Neural-network predictions for real and hypothetical materials (not first-principles results)

* Ba4CaTe5 (R-3m), at 300 K: ML-r²SCAN+rVV10 median vg of heat-carrying phonons 1.57 km/s
* Cd2SeTe (P3m1), at 300 K: ML-r²SCAN+rVV10 κ_lat (grain size 100 nm) 2.00 W/m·K
* scandium(0001) bonded to niobium nitride (001) (rock salt type): ML-r²SCAN+rVV10 (remark: this method failed a lab check) effective work of adhesion min(W_sep, 2γ_metal) 2.97 J m⁻²
* H₁₄C₇N₇O₂ (P-1): ML-r²SCAN+rVV10 and HSE06 vibrational frequency with the highest IR intensity 3154 cm-1
* Bi4 Re1 Si3 Sn2 (P-4m2): ML-r²SCAN stiffness matrix element C44 20.5 GPa
* nickel monoaluminide (110) deposited on TiW(100) [bcc (100)]: ML-r²SCAN+rVV10 shortest distance across the interface 2.45 angstrom
* VPt3 on AlP(001): ML-r²SCAN with HSE06 band edges (remark: this method failed a lab check) hole Schottky barrier 1.42 eV
* B2 Mo1 N5 Y1 (Pm): ML-r²SCAN electron Fröhlich coupling constant 1.45